These notes report only estimates from a machine-learned model of what the named methods would give, not calculations or measurements. Some random noise has been added.

This section concerns B substituting for Ti in the first coordination shell of one Zn atom in an interstitial position in rutile TiO2, whose pair binding energy (energy of the isolated neutral defects minus that of the neutral pair) in ML-estimated HSE06 is 4.1 eV.
When CeO2 (Fm-3m) with Fe at an interstitial site sitting right next to the As_O substitutional defect is treated with ML-estimated HSE06, the pair binding energy (neutral charge states, negative if unbound) is 2.00 eV.
In ML-estimated HSE06, the neutral-pair binding energy associated with the nearest-neighbour configuration of Br occupying one O site and one Zr atom in place of a host Si atom in α-quartz SiO2 is 1.5 eV.
The ML-estimated r2SCAN result for the best-site segregation energy (interface minus semiconductor interior) of one H atom in an interstitial position at the junction of Rh and Si(001) (remark: an idealized interface) is -1.20 eV.
The ML-estimated r2SCAN result for the solute segregation energy (energy with the dopant at its preferred interface site less that with it in the semiconductor) of the W_i defect at an interface site in the LaSi2/Ge(001) stack (remark: an idealized interface) is about -2.7 eV.
Next is the nearest-neighbour pair of a single Cl interstitial and Hf at an interstitial site in WS2 (P63/mmc), where ML-estimated HSE06 puts the pairing energy (isolated neutral defects minus neutral pair, positive if bound) at 2.1 eV.
The binding energy (cost of moving the two defects far apart, all species neutral) for a defect pair in SiC (P63mc) with an extra Hf atom between lattice sites next to interstitial Hf, according to ML-estimated HSE06, is 2.69 eV.
This section concerns PdSi on Ge(001) with the Zr interstitial at the interface (remark: an idealized interface), whose energy of segregation (dopant at the optimal interface site minus dopant in the semiconductor) in ML-estimated r2SCAN is about -2.9 eV.
Entry for the Os(0001)/C-ended WC(0001) (tungsten carbide structure) interface with 3.4 atoms/nm² of Cl (remark: this method has passed no lab check, and failed one on pairs that react): ML-estimated r2SCAN+rVV10 relaxed work of separation (impurity left on the energetically preferred surface) = 2.0 J/m².
If ML-estimated HSE06 is used for the vacancy-dopant cluster PV in Ge (Fd-3m) after capturing an interstitial Ni atom, the resulting neutral-interstitial binding energy is 3.45 eV.
The ML-estimated r2SCAN number for the energy of segregation (dopant at the optimal interface site minus dopant in the semiconductor) of the YSe/Si(001) interface with In occupying one Si site (remark: an idealized interface) is -1.1 eV.
The segregation energy per dopant atom obtained with ML-estimated r2SCAN for Fe at an interstitial site at an interface site in the Rh2Si/Si(111) stack (remark: an idealized interface) is about -2.17 eV.
The entry for a complex of P at a site normally held by Ge and a substitutional Al atom at nearest-neighbour separation in germanium records the ML-estimated HSE06 complex binding energy (sum of the two neutral formation energies minus that of the neutral pair) as 1.57 eV.
For Sc at an interstitial site at the plane of contact between LaIr5 (relaxed from COD 1523280) and Si(111) (remark: an idealized interface), the ML-estimated r2SCAN interface segregation energy (referenced to the dopant inside the semiconductor, negative if the best interface site attracts it) is about -2.2 eV.
Applied to the O interstitial at the interface of Ge(001) with an overlayer of Rh (fcc) (remark: an idealized interface), ML-estimated r2SCAN gives the interface segregation energy (lowest-energy interface site minus semiconductor bulk site) as -1.3 eV.
The ML-estimated HSE06 number for the binding energy (separated minus paired, all defects neutral) of the Zr_Ge substitutional defect next to interstitial Ta in germanium is about 2.0 eV.
In ML-estimated r2SCAN, the interfacial dopant segregation energy associated with a substitutional Se atom at the interface of CoSi2 on SiGe(001) (remark: an idealized interface) is -2.0 eV.
Checked the ML-estimated r2SCAN+rVV10 work of adhesion (energy per area to part the interface into relaxed surfaces, leaving the impurity where the energy is lower) for the Sn(100)/Mo2B(101) (CuAl2 structure) stack with 6.6 atoms/nm² of S between the layers (remark: this method has passed no lab check, and failed one on pairs that react) and got 0.59 J/m².
